Machine-learning estimates, not calculations

| Compound | Method | Remark | Work of separation [J/m²] |
|---|---|---|---|
| Pnnm PtGe2(010) on P4/nmm LaOF(100) | ML-r2SCAN+rVV10 | this method failed a lab check: work of separation | 1.18 |
| Ca(111) coating on Ta-terminated Ta2B(001) (CuAl2 structure) | ML-r2SCAN+rVV10 | this method has passed no lab check, and failed one on pairs that react | 2.17 |